A fitted model's guesses for possibly hypothetical materials (not first-principles results):

Calculations on amorphous Ge-Se-Te (35 at.% Se and 30 at.% Te, balance Ge) with ML-r2SCAN with HSE06's shift (remark: a learned potential made the glass; this method failed a lab check) yield a predicted optical band gap (Tauc) of 0.82 eV.

With ML-r2SCAN with HSE06's shift, we obtain for amorphous Zr₂₃.₄Ti₁₃.₁O₄₄.₄N₁₉ (remark: a learned potential made the glass; this method failed a lab check) a predicted optical band gap (Tauc) of 3.25 eV.

With ML-r2SCAN with HSE06's shift, we obtain for amorphous Te-As-Zr (25 at.% As and 7 at.% Zr, balance Te) (remark: a learned potential made the glass; this method failed a lab check) a predicted optical band gap (Tauc) of 0.71 eV.

Calculations on amorphous Nb-Al-O (cation ratio Nb:Al = 94:6) with ML-r2SCAN with HSE06's shift (remark: a learned potential made the glass; this method failed a lab check) yield a predicted optical band gap (Tauc) of 4.17 eV.

Calculations on amorphous indium tin germanium tungsten oxide (In₀.₃₅Sn₀.₃₁Ge₀.₂₆W₀.₀₈O₁.₉₀₅) with ML-r2SCAN with HSE06's shift (remark: a learned potential made the glass; this method failed a lab check) yield a predicted optical band gap (Tauc) of 3.03 eV.

Calculations on amorphous zirconium niobium lanthanum oxide (Zr₀.₄₅Nb₀.₃₉La₀.₁₆O₂.₁₁₅) with ML-r2SCAN with HSE06's shift (remark: a learned potential made the glass; this method failed a lab check) yield a predicted optical band gap (Tauc) of 4.46 eV.

With ML-r2SCAN with HSE06's shift, we obtain for amorphous Te-As-Ge (37 at.% As and 15 at.% Ge, balance Te) (remark: a learned potential made the glass; this method failed a lab check) a predicted optical band gap (Tauc) of 0.69 eV.

Calculations on amorphous Si47Ca33B20 oxide with ML-r2SCAN with HSE06's shift (remark: a learned potential made the glass; this method failed a lab check) yield a predicted optical band gap (Tauc) of 6.67 eV.

Calculations on amorphous tantalum strontium aluminum oxide (Ta₀.₅₁Sr₀.₂₈Al₀.₂₁O₁.₈₇) with ML-r2SCAN with HSE06's shift (remark: a learned potential made the glass; this method failed a lab check) yield a predicted optical band gap (Tauc) of 5.05 eV.

With ML-r2SCAN with HSE06's shift, we obtain for amorphous Si62Ta22Ti16 oxide (remark: a learned potential made the glass; this method failed a lab check) a predicted optical band gap (Tauc) of 4.80 eV.

Calculations on amorphous Ta-Si-O (cation ratio Ta:Si = 78:22) with ML-r2SCAN with HSE06's shift (remark: a learned potential made the glass; this method failed a lab check) yield a predicted optical band gap (Tauc) of 4.82 eV.

With ML-r2SCAN with HSE06's shift, we obtain for amorphous S-Ga-Te (32 at.% Ga and 32 at.% Te, balance S) (remark: a learned potential made the glass; this method failed a lab check) a predicted optical band gap (Tauc) of 1.01 eV.

Calculations on amorphous aluminum silicon sodium oxide (Al₀.₆₂Si₀.₃Na₀.₀₈O₁.₅₇) with ML-r2SCAN with HSE06's shift (remark: a learned potential made the glass; this method failed a lab check) yield a predicted optical band gap (Tauc) of 5.92 eV.

Calculations on amorphous Ta-K-O (cation ratio Ta:K = 91:9) with ML-r2SCAN with HSE06's shift (remark: a learned potential made the glass; this method failed a lab check) yield a predicted optical band gap (Tauc) of 4.65 eV.

Calculations on amorphous Te-Ge-S-P (26 at.% Ge, 23 at.% S and 4 at.% P, balance Te) with ML-r2SCAN with HSE06's shift (remark: a learned potential made the glass; this method failed a lab check) yield a predicted optical band gap (Tauc) of 0.76 eV.

With ML-r2SCAN with HSE06's shift, we obtain for amorphous hafnium aluminum yttrium silicon oxide (Hf₀.₅Al₀.₂₂Y₀.₁₄Si₀.₁₄O₁.₈₂) (remark: a learned potential made the glass; this method failed a lab check) a predicted optical band gap (Tauc) of 5.75 eV.

Calculations on amorphous Ge-S-Se (34 at.% S and 15 at.% Se, balance Ge) with ML-r2SCAN with HSE06's shift (remark: a learned potential made the glass; this method failed a lab check) yield a predicted optical band gap (Tauc) of 0.87 eV.

With ML-r2SCAN with HSE06's shift, we obtain for amorphous Cr91Mg9 oxide (remark: a learned potential made the glass; this method failed a lab check) a predicted optical band gap (Tauc) of 3.73 eV.

Calculations on amorphous La12Te43S45 with ML-r2SCAN with HSE06's shift (remark: a learned potential made the glass; this method failed a lab check) yield a predicted optical band gap (Tauc) of 0.92 eV.

Calculations on amorphous Te-As-P (17 at.% As and 14 at.% P, balance Te) with ML-r2SCAN with HSE06's shift (remark: a learned potential made the glass; this method failed a lab check) yield a predicted optical band gap (Tauc) of 0.55 eV.

Calculations on amorphous silicon calcium oxide (Si₀.₇Ca₀.₃O₁.₇) with ML-r2SCAN with HSE06's shift (remark: a learned potential made the glass; this method failed a lab check) yield a predicted optical band gap (Tauc) of 6.62 eV.

Calculations on amorphous aluminum barium silicon oxide (Al₀.₆₆Ba₀.₂₄Si₀.₁O₁.₄₃) with ML-r2SCAN with HSE06's shift (remark: a learned potential made the glass; this method failed a lab check) yield a predicted optical band gap (Tauc) of 5.66 eV.

With ML-r2SCAN with HSE06's shift, we obtain for amorphous Ga₄₂.₆O₄₄.₂N₁₃.₂ (remark: a learned potential made the glass; this method failed a lab check) a predicted optical band gap (Tauc) of 2.93 eV.

With ML-r2SCAN with HSE06's shift, we obtain for amorphous Al63Sc20Si17 oxynitride with 24% N (remark: a learned potential made the glass; this method failed a lab check) a predicted optical band gap (Tauc) of 4.83 eV.